crystal, symmetry, theory, predicted band gap [eV]
CuAu3Ga4Te8, P-4, ML-HSE06, 0.67
AgZn₂InS₄, "C2/m, #12", ML-DD-r²SCANH with spin-orbit coupling, 2.01
MgCaSe6, C2/m, ML-HSE06, 0.96
CaS2, Pa-3, an ML model of an optimally tuned hybrid with spin-orbit coupling, 4.75